Task: estimate the ML-r2SCAN+rVV10 result for amorphous B62Al31O7 at 2.482 g/cm³ (remark: a learned potential made the glass).
Answer: energy of formation ΔEf -0.20 eV per atom

Q: What does ML-r2SCAN+rVV10 give for amorphous aluminum silicon oxide (Si/(Al+Si) = 0.09) (remark: a learned potential made the glass)?
A: The energy of formation ΔEf is -3.19 eV per atom.

Task: estimate the ML-r2SCAN+rVV10 result for a-Sn–Ge–Sb–Te (4 at.% Sn, 64 at.% Ge, 12 at.% Sb and 20 at.% Te) (remark: a learned potential made the glass).
Answer: energy of formation ΔEf 0.14 eV per atom

Q: What does ML-r2SCAN+rVV10 give for amorphous silicon tungsten boron calcium oxide (W/(Si+W+B+Ca) = 0.13, B/(Si+W+B+Ca) = 0.06, Ca/(Si+W+B+Ca) = 0.04) (remark: a learned potential made the glass)?
A: The energy of formation ΔEf is -2.82 eV per atom.